Machine-learning estimates, not calculations

Compound, Theory, Remark, Work of separation [J/m²]
hexagonal CaIn2P2(0001) with a hexagonal Er(0001) overlayer, surrogate r2SCAN+rVV10, this method failed a lab check: work of separation, 2.5
tetragonal ZnSiAs2(100) with a cubic Si(100) overlayer, surrogate r2SCAN+rVV10, -, 1.7
tetragonal TeO2(100) with a hexagonal LiPd(10-10) overlayer, surrogate r2SCAN+rVV10, this method failed a lab check: work of separation, 2
rhombohedral GaF3(01-12) with a hexagonal NbAu2(10-10) overlayer, surrogate r2SCAN+rVV10, this method failed a lab check: work of separation, 2.2
cubic Cu(100) with a cubic NdCd(110) overlayer, surrogate r2SCAN+rVV10, -, 2.5
orthorhombic PtSi(011) with a tetragonal Mo2B(101) overlayer, surrogate r2SCAN+rVV10, -, 4
cubic PbTe(110) with a monoclinic MoTe2(001) overlayer, surrogate r2SCAN+rVV10, this method failed a lab check: work of separation, 0.4
Fd-3m ScNi2(110) on Im-3m Na(110), surrogate r2SCAN+rVV10, -, 1.5